Formula; Symmetry; Theory; Absorption cross section per unit volume of a small sphere in water from 400 to 700 nm [μm²/μm³]
NiSbAs; No. 31; ML-DFT-r2SCAN; 9.6